Machine-learning estimates, not calculations

Be(0001) on top of BaO(110) | estimated r2SCAN+rVV10 (remark: this method failed a lab check: a work of adhesion's change between two substrates) | work of separation: 0.68 J m-2
film of L21 Co2MnAl(111) on tetragonal BaNb4O6(001) | estimated r2SCAN+rVV10 | work of separation: 2.4 J m-2
film of hexagonal Cr2AlC(0001) on L12 Ni3Si(100) | estimated r2SCAN+rVV10 | work of separation: 5.7 J m-2
film of cubic SnTe(100) on cubic BaSnO3(110) | estimated r2SCAN+rVV10 | work of separation: 0.94 J m-2
film of cubic Fe(110) on trigonal ZrS2(0001) | estimated r2SCAN+rVV10 (remark: this method failed a lab check: work of separation) | work of separation: 1.66 J m-2
film of cubic RuSi(100) on hexagonal GaN(10-10) | estimated r2SCAN+rVV10 | work of separation: 2.11 J m-2
film of tetragonal Nb5Si3(110) on monoclinic ZrS3(001) | estimated r2SCAN+rVV10 (remark: this method failed a lab check: work of separation) | work of separation: 3.11 J m-2
film of rhombohedral Zr3O(0001) on trigonal HfS2(0001) | estimated r2SCAN+rVV10 (remark: this method failed a lab check: work of separation) | work of separation: 2.07 J m-2
F-43m SiC(110) on R-3m Bi2Te3(0001) | estimated r2SCAN+rVV10 | work of separation: 0.53 J m-2
film of hexagonal Zr(0001) on cubic V3Si(111) | estimated r2SCAN+rVV10 | work of separation: 4.3 J m-2
film of cubic NbO(100) on orthorhombic RuP2(101) | estimated r2SCAN+rVV10 (remark: this method failed a lab check: work of separation) | work of separation: 3.83 J m-2
Ga(010) on MgGa2O4(001) (spinel structure) | estimated r2SCAN+rVV10 (remark: this method failed a lab check: a work of adhesion's change between two substrates) | work of separation: 0.44 J m-2